Rough figures, taken from calculations and perturbed at random

## wurtzite AlN, complex of a Sc_Al substitution and a Si_Al substitution
approximate HSE06 results
equilibrium binding energy at the conduction band's bottom: 0.82 eV

## hafnon, HfSiO4, La on Hf's site next to P on Si's site
approximate HSE06 results
complex binding energy, La_Hf(-1) + P_Si(+1) → La_Hf–P_Si(0): 0.49 eV

## MgO, Cl on O moving with a neighbouring V_O, q = +1, rock-salt
approximate HSE06 results
remark: At the highest saddle the closed shell isn't the lowest electronic state
migration energy (in all three dimensions): 4.75 eV

## α-Al2O3 (space group R-3c), nearest-neighbour pair of the Hf-on-Al substitution and Zn occupying one Al site
approximate HSE06 results
transition level above valence band (0/-1): 7.78 eV